Task: estimate the ML-HSE06 + SOC result for a Ga₀.₁₂₅In₀.₈₇₅As/In₀.₀₆₂₅Al₀.₉₃₇₅As₀.₀₆₂₅Sb₀.₉₃₇₅ heterostructure, (001) orientation, at the in-plane lattice constant of InP (remark: this method failed a lab check).
Answer: Ec(In₀.₀₆₂₅Al₀.₉₃₇₅As₀.₀₆₂₅Sb₀.₉₃₇₅) - Ec(In₀.₈₇₅Ga₀.₁₂₅As) 1.03 eV

Q: What does ML-HSE06 + SOC give for a gallium arsenide/Cd₀.₅₆₂₅Zn₀.₄₃₇₅S heterostructure, (110) orientation, at the in-plane lattice constant of GaAs (remark: this method failed a lab check)?
A: The Ec(Zn₀.₄₃₇₅Cd₀.₅₆₂₅S) - Ec(GaAs) is -0.31 eV.

Q: What does ML-HSE06 + SOC give for a Ge₀.₉₆₈₇₅Si₀.₀₃₁₂₅/indium phosphide heterostructure, (110) orientation, at the in-plane lattice constant of InP (remark: this method failed a lab check)?
A: The Ec(InP) - Ec(Si₀.₀₃₁₂₅Ge₀.₉₆₈₇₅) is 0.35 eV.

Task: estimate the ML-HSE06 + SOC result for an In₀.₀₆₂₅Al₀.₀₆₂₅Ga₀.₈₇₅As/MgSe₀.₅S₀.₅ heterostructure, (001) orientation, at the in-plane lattice constant of GaP (remark: this method failed a lab check).
Answer: Ec(MgS₀.₅Se₀.₅) - Ec(In₀.₀₆₂₅Al₀.₀₆₂₅Ga₀.₈₇₅As) 0.07 eV

Task: estimate the ML-HSE06 + SOC result for In0.0625Ga0.9375As/In0.25Al0.25Ga0.5As0.0625P0.9375 on GaAs(001) (remark: this method failed a lab check).
Answer: Ec(In₀.₂₅Al₀.₂₅Ga₀.₅As₀.₀₆₂₅P₀.₉₃₇₅) - Ec(In₀.₀₆₂₅Ga₀.₉₃₇₅As) 0.27 eV

Q: What does ML-HSE06 + SOC give for a Ge₀.₇₅Si₀.₂₅/Ge₀.₅₆₂₅Si₀.₄₃₇₅ heterostructure, (001) orientation, at the in-plane lattice constant of Si₀.₅₉Ge₀.₄₁ (remark: this method failed a lab check)?
A: The Ec(Si₀.₄₃₇₅Ge₀.₅₆₂₅) - Ec(Si₀.₂₅Ge₀.₇₅) is -0.08 eV.

Task: estimate the ML-HSE06 + SOC result for an indium antimonide/In₀.₁₈₇₅Al₀.₈₁₂₅As₀.₅Sb₀.₅ heterostructure, (001) orientation, at the in-plane lattice constant of InP (remark: this method failed a lab check).
Answer: Ec(In₀.₁₈₇₅Al₀.₈₁₂₅As₀.₅Sb₀.₅) - Ec(InSb) 0.57 eV

Task: estimate the ML-HSE06 + SOC result for InAs0.9375Sb0.0625/In0.5Al0.5As on In0.875Al0.125As(001) (remark: this method failed a lab check).
Answer: Ec(In₀.₅Al₀.₅As) - Ec(InAs₀.₉₃₇₅Sb₀.₀₆₂₅) 0.65 eV

Q: What does ML-HSE06 + SOC give for In0.125Al0.875As/AlP0.5625Sb0.4375 on GaAs0.25P0.75(110) (remark: this method failed a lab check)?
A: The Ec(AlP₀.₅₆₂₅Sb₀.₄₃₇₅) - Ec(In₀.₁₂₅Al₀.₈₇₅As) is -0.17 eV.

Task: estimate the ML-HSE06 + SOC result for In0.375Ga0.625P/Hg0.1875Zn0.1875Mg0.625S0.625Se0.375 on GaAs(001) (remark: this method failed a lab check).
Answer: Ec(Hg₀.₁₈₇₅Zn₀.₁₈₇₅Mg₀.₆₂₅S₀.₆₂₅Se₀.₃₇₅) - Ec(In₀.₃₇₅Ga₀.₆₂₅P) -0.34 eV

Task: estimate the ML-HSE06 + SOC result for Si0.5625Ge0.40625Sn0.03125/Si0.9375Ge0.0625 on Si0.75Ge0.25(001) (remark: this method failed a lab check).
Answer: Ec(Si₀.₉₃₇₅Ge₀.₀₆₂₅) - Ec(Si₀.₅₆₂₅Ge₀.₄₀₆₂₅Sn₀.₀₃₁₂₅) -0.24 eV

Q: What does ML-HSE06 + SOC give for GaP0.625Sb0.375/InAs0.3125P0.6875 on AlAs(001) (remark: this method failed a lab check)?
A: The Ec(InAs₀.₃₁₂₅P₀.₆₈₇₅) - Ec(GaP₀.₆₂₅Sb₀.₃₇₅) is -0.64 eV.

Task: estimate the ML-HSE06 + SOC result for a Ga₀.₆₂₅Al₀.₃₇₅As/In₀.₂₅Ga₀.₇₅As₀.₃₇₅N₀.₆₂₅ heterostructure, (001) orientation, at the in-plane lattice constant of GaAs (remark: this method failed a lab check).
Answer: Ec(In₀.₂₅Ga₀.₇₅As₀.₃₇₅N₀.₆₂₅) - Ec(Al₀.₃₇₅Ga₀.₆₂₅As) -0.62 eV

Task: estimate the ML-HSE06 + SOC result for In0.75Ga0.25As0.6875P0.3125/Al0.5Ga0.5As0.5625Sb0.4375 on In0.25Al0.75As(001) (remark: this method failed a lab check).
Answer: Ec(Al₀.₅Ga₀.₅As₀.₅₆₂₅Sb₀.₄₃₇₅) - Ec(In₀.₇₅Ga₀.₂₅As₀.₆₈₇₅P₀.₃₁₂₅) 0.91 eV

Task: estimate the ML-HSE06 + SOC result for InAs/In0.6875Ga0.3125As0.5Sb0.5 on GaSb(001) (remark: this method failed a lab check).
Answer: Ec(In₀.₆₈₇₅Ga₀.₃₁₂₅As₀.₅Sb₀.₅) - Ec(InAs) 0.32 eV

Q: What does ML-HSE06 + SOC give for AlAs/AlAs0.25P0.75 on GaAs0.625P0.375(001) (remark: this method failed a lab check)?
A: The Ec(AlAs₀.₂₅P₀.₇₅) - Ec(AlAs) is -0.24 eV.